| Compound | Symmetry | Theory | Remark | Result |
|---|---|---|---|---|
| InNi2O6Ta | R3 | ML-r2SCANh | - | E_form -2.1 eV/atom |
| Ga8IrPt2 | C2/m | ML-r²SCAN | - | E_form -0.4 eV/atom |
| non-crystalline (Si0.75Hf0.25)O2 | - | ML-r2SCAN+rVV10 | a learned potential made the glass | dens. 3.7 g/cm3 |
| Ag2Se2SnTe (100) surface | Imm2 | ML-r2SCAN+rVV10 | - | surface energy γ 0.4 J m-2 |